At the ML-r2SCAN+rVV10 level, rhenium(0001)/calcium molybdate (001) (remark: this method failed a lab check) shows a W_sep of 1.15 J m-2.